Predictions of a model fitted to DFT for real and hypothetical materials (not calculations)

Calculations on the (101) tetragonal P1 Rb1 Se4 Zn1 surface (space group I-4) with ML-r2SCAN+rVV10 yield a surface energy of 0.30 J/m2.

Calculations on rhombohedral Bi4TiS8 (bismuth titanium sulfide) (space group R-3m) with ML-r2SCAN, quasi-harmonic to first order yield a mean linear thermal expansion at 300 K by r2SCAN of 18.9 10⁻⁶/K.